Estimated by a model fitted to DFT

| crystal | theory | remark | result |
|---|---|---|---|
| orthorhombic Ni3B(010) on a hexagonal Cd(10-10) substrate | ML-r²SCAN+rVV10 | - | work per unit area to separate the interface into two free surfaces 3 J m-2 |
| tetragonal FePt(100) on a tetragonal Sr2TiO4(001) substrate | ML-r²SCAN+rVV10 | this method failed a lab check: work of separation | work per unit area to separate the interface into two free surfaces 1 J m-2 |
| orthorhombic NiGe(101) on a hexagonal Sc5Ge3(0001) substrate | ML-r²SCAN+rVV10 | - | work per unit area to separate the interface into two free surfaces 3 J m-2 |
| cubic HoTe(100) on a cubic V3Ge(100) substrate | ML-r²SCAN+rVV10 | - | work per unit area to separate the interface into two free surfaces 1.9 J m-2 |
| P63/mcm Sc5Si3(10-10) on P63/mcm Hf5Ge3(10-11) | ML-r²SCAN+rVV10 | - | work per unit area to separate the interface into two free surfaces 3 J m-2 |
| rutile-type IrO2(100) on a monoclinic Cu2SnS3(010) substrate | ML-r²SCAN+rVV10 | this method failed a lab check: work of separation | work per unit area to separate the interface into two free surfaces 1.5 J m-2 |
| cubic Ca3BiN(110) on a cubic perovskite KTaO3(110) substrate | ML-r²SCAN+rVV10 | - | work per unit area to separate the interface into two free surfaces 0.9 J m-2 |
| rhombohedral Ni3C(11-23) on an orthorhombic SrSi6N8(010) substrate | ML-r²SCAN+rVV10 | this method failed a lab check: work of separation | work per unit area to separate the interface into two free surfaces 2.4 J m-2 |
| hexagonal LaZn5(0001) on a palmierite-type Sr3V2O8(0001) substrate | ML-r²SCAN+rVV10 | this method failed a lab check: work of separation | work per unit area to separate the interface into two free surfaces 1 J m-2 |
| rhombohedral Bi(0001) on an orthorhombic Ti6Ge5(011) substrate | ML-r²SCAN+rVV10 | - | work per unit area to separate the interface into two free surfaces 1.4 J m-2 |
| hexagonal LaZn5(11-21) on a rock-salt ThGe(100) substrate | ML-r²SCAN+rVV10 | - | work per unit area to separate the interface into two free surfaces 1.9 J m-2 |
| trigonal Cs2PtC2(10-10) on a TiO2(112) (I4_1/amd) substrate | ML-r²SCAN+rVV10 | - | work per unit area to separate the interface into two free surfaces 0.5 J m-2 |
| body-centered cubic Ta(110) on a tetragonal SrWO4(001) substrate | ML-r²SCAN+rVV10 | this method failed a lab check: work of separation | work per unit area to separate the interface into two free surfaces 1.8 J m-2 |
| P63/mmc NbSe2(0001) on P4/mbm YB4(100) | ML-r²SCAN+rVV10 | - | work per unit area to separate the interface into two free surfaces 1.5 J m-2 |
| wurtzite-stannite Cu2HgSiS4(010) on a cubic SrO(100) substrate | ML-r²SCAN+rVV10 | - | work per unit area to separate the interface into two free surfaces 0.4 J m-2 |
| face-centered cubic Rh(100) on a 3C-Ag(111) substrate | ML-r²SCAN+rVV10 | - | work per unit area to separate the interface into two free surfaces 3.2 J m-2 |
| cubic ZrIr3(111) on a D8m W5Si3(110) substrate | ML-r²SCAN+rVV10 | - | work per unit area to separate the interface into two free surfaces 5.1 J m-2 |
| face-centered cubic Pb(100) on a cubic Ca3SnO(100) substrate | ML-r²SCAN+rVV10 | this method failed a lab check: work of separation | work per unit area to separate the interface into two free surfaces 0.8 J m-2 |
| hexagonal Ti2InN(0001) on an α-B6O(01-12) substrate | ML-r²SCAN+rVV10 | this method failed a lab check: work of separation | work per unit area to separate the interface into two free surfaces 4.5 J m-2 |
| CoAl(110) on Ta2O5(111) (B-type pentoxide structure) | ML-r²SCAN+rVV10 | this method failed a lab check: a work of adhesion's change between two substrates | reversible work per unit area to separate the interface into two free surfaces 1.3 J m-2 |
| body-centered cubic W(110) on an orthorhombic ScSi(111) substrate | ML-r²SCAN+rVV10 | - | work per unit area to separate the interface into two free surfaces 4.4 J m-2 |
| trigonal Sb2Te(0001) on a CaCu5-type YCo5(0001) substrate | ML-r²SCAN+rVV10 | - | work per unit area to separate the interface into two free surfaces 2.2 J m-2 |
| face-centered cubic Pd(100) on a TiAl3-type NbGa3(101) substrate | ML-r²SCAN+rVV10 | - | work per unit area to separate the interface into two free surfaces 3.9 J m-2 |
| orthorhombic ZrTe5(010) on a tetragonal VNi3(101) substrate | ML-r²SCAN+rVV10 | - | work per unit area to separate the interface into two free surfaces 2.2 J m-2 |